According to ML-r2SCAN meta-GGA, a dilute Te solute in In in I4/mmm has a solution energy relative to the elemental solute of 0.04 eV.